Surrogate-model predictions

Within ML-predicted HSE, a pair made of an O vacancy and Sn-site C in cassiterite (stannic oxide) is found to have a binding energy E_b (C_{Sn}⁰ + V_{O}²⁺ -> (C_{Sn}–V_{O})²⁺, isolated defects minus complex) of 1.71 eV.
A pair made of Si-site Zn and Si-site Y in α-quartz silicon dioxide was studied in ML-HSE, where its binding energy E_b (Y_{Si}⁰ + Zn_{Si}⁰ -> (Y_{Si}–Zn_{Si})⁰, isolated defects minus complex) equals 2.06 eV.
A pair made of the N interstitial and La-site Al in hexagonal lanthanum(III) oxide was studied in surrogate HSE, where its binding energy E_b (neutral defects, isolated defects minus complex) equals 0.5 eV.
Within ML-predicted r²SCAN, Ge interstitial migration in zinc blende boron monoarsenide [F-43m] (+1 charge state) is found to have a migration barrier of 1.75 eV.
A pair made of Ga-site Sc and Ga-site K in cubic gallium(III) phosphide was studied in ML-estimated HSE, where its binding energy E_b (K_{Ga}¹⁻ + Sc_{Ga}⁰ -> (K_{Ga}–Sc_{Ga})¹⁻, isolated defects minus complex) equals 0.1 eV.
Within ML-predicted HSE, a pair made of Al-site Li and N-site As in wurtzite aluminium nitride is found to have a binding energy E_b (Fermi energy at the valence band edge, isolated defects minus complex) of 5.48 eV.
Vacancy-mediated In diffusion on the Si sublattice in 3C-carborundum [F-43m] (-2 charge state) was studied in ML-estimated HSE, where its migration barrier equals 4.37 eV.
Within surrogate HSE, a pair made of a native Ga interstitial and Ga-site Hf in wurtzite gallium(III) nitride [P6_3mc] (remark: shallow levels aren't counted) is found to have a (2+/4+) defect level above the top of the valence band of 1.52 eV.
O interstitial migration in diamond-cubic carbon [Fd-3m] (neutral) was studied in surrogate r²SCAN, where its migration barrier equals 3.51 eV.
Within ML-estimated HSE, a pair made of Al-site Zr and Al-site Si in theta-aluminium oxide (remark: shallow levels aren't counted) is found to have a (2-/1-) defect level above the top of the valence band of 6.32 eV.
Within ML-HSE, F on S's site next to Mg on Mo's site in 2H-MoS2 [P63/mmc] (remark: shallow levels aren't counted) is found to have a (2-/1-) defect level above the top of the valence band of 0.79 eV.
A pair made of Hf-site Sr and Hf-site Re in monoclinic HfZrO4 (hafnium zirconate) [Pc] (ordered alloy) was studied in surrogate HSE, where its binding energy E_b (Re_{Hf}¹⁺ + Sr_{Hf}²⁻ -> (Re_{Hf}–Sr_{Hf})¹⁻, isolated defects minus complex) equals 0.47 eV.
Within ML-estimated HSE, a pair made of the Cr interstitial and an O vacancy in tetragonal strontium titanium oxide is found to have a binding energy E_b (V_{O}²⁺ + Cr_{i}³⁺ + h⁺ -> (V_{O}–Cr_{i})⁶⁺, isolated defects minus complex) of 0.04 eV.
Within surrogate HSE, a pair made of a native O interstitial and a Zn-on-Ga antisite defect in monoclinic InGaZnO4 (indium gallium zinc oxide) [P2/m] (ordered alloy) is found to have a binding energy E_b (Zn_{Ga}⁰ + O_{i}¹⁺ -> (Zn_{Ga}–O_{i})¹⁺, isolated defects minus complex) of 0.47 eV.
A pair made of the Fe interstitial and O-site Cl in baddeleyite (zirconium oxide) was studied in estimated HSE (remark: shallow levels aren't counted), where its (0/1+) defect level below the bottom of the conduction band equals 0.54 eV.
Within ML-predicted HSE, a pair made of Hf-site W and Hf-site La in polar orthorhombic hafnium dioxide [Pca2_1] is found to have a binding energy E_b (neutral defects, isolated defects minus complex) of 3.08 eV.
Within estimated r²SCAN, vacancy-mediated Na diffusion on the Si sublattice in fluorite-type cobalt disilicide [Fm-3m] is found to have a migration barrier of 2.33 eV.
Within surrogate r²SCAN, vacancy-mediated Cd diffusion on the Ta sublattice in rock salt tantalum monocarbide [Fm-3m] is found to have a migration barrier of 4.52 eV.
Within surrogate HSE, a pair made of Si-site C and Zr-site Al in zircon (ZrSiO4) (remark: shallow levels aren't counted) is found to have a (1+/2+) defect level below the bottom of the conduction band of 6.35 eV.
Cu on B's site next to Mn on B's site in BN [F-43m] was studied in surrogate HSE, where its binding energy E_b (Cu_{B}²⁻ + Mn_{B}¹⁻ -> (Cu_{B}–Mn_{B})³⁻, isolated defects minus complex) equals -0.97 eV.
Within ML-estimated HSE, a pair made of a native F interstitial and Ca-site Ni in alpha-calcium difluoride is found to have a binding energy E_b (Ni_{Ca}⁰ + F_{i}⁰ -> (Ni_{Ca}–F_{i})⁰, isolated defects minus complex) of 0.77 eV.
Within ML-HSE, a pair made of W-site Ga and S-site Cl in tungstenite (tungsten disulphide) [P6_3/mmc] is found to have a binding energy E_b (Cl_{S}¹⁺ + Ga_{W}³⁻ -> (Cl_{S}–Ga_{W})²⁻, isolated defects minus complex) of 2.03 eV.
Interstitial H next to interstitial Na in bixbyite In2O3 [Ia-3] was studied in estimated HSE, where its binding energy E_b (H_{i}¹⁺ + Na_{i}¹⁺ -> (H_{i}–Na_{i})²⁺, isolated defects minus complex) equals -0.21 eV.
A pair made of the Cr interstitial and Ga-site Li in β-gallia was studied in estimated HSE (remark: shallow levels aren't counted), where its (1+/2+) defect level above the top of the valence band equals 1.37 eV.
Within ML-predicted r²SCAN, H interstitial migration in ordered zinc blende As2GaIn [P-4m2] (-1 charge state) is found to have a migration barrier of 0.79 eV.
Within ML-predicted r²SCAN, Se interstitial migration in β-trisilicon tetranitride [P6_3/m] (-2 charge state) is found to have a migration barrier of 0.19 eV.
Within ML-HSE, a pair made of the Be interstitial and a Pd substitutional in diamond cubic elemental silicon (remark: shallow levels aren't counted) is found to have a (1+/2+) defect level above the top of the valence band of 0.16 eV.
A pair made of Al-site Zn and Al-site In in zinc blende aluminium arsenide was studied in estimated HSE, where its binding energy E_b (Fermi energy at the valence band edge, isolated defects minus complex) equals -0.01 eV.
Within estimated HSE, F on O's site next to Sr on Ti's site in rutile TiO2 [P42/mnm] is found to have a binding energy E_b (F_{O}¹⁺ + Sr_{Ti}⁰ -> (F_{O}–Sr_{Ti})¹⁺, isolated defects minus complex) of 0.4 eV.
Mn interstitial migration in zinc blende gallium(III) antimonide [F-43m] (+1 charge state) was studied in ML-HSE, where its migration barrier equals 0.37 eV.
Within estimated HSE, a pair made of an Y-on-O antisite defect and Y-site Sr in cubic yttrium(III) oxide [Ia-3] is found to have a binding energy E_b (Fermi energy at mid-gap, isolated defects minus complex) of 1.35 eV.
Within ML-HSE, Ca on Ge's site next to interstitial Cu in alpha-quartz GeO2 [P3121] is found to have a binding energy E_b (Fermi energy at mid-gap, isolated defects minus complex) of 2.22 eV.